Properties predicted by machine learning (not calculations).

[ML-r2SCAN+rVV10 shifted to the HSE06 gap] Ba2TeS in P63/mmc: refractive index at 589 nm (E ⊥ c) = 2.40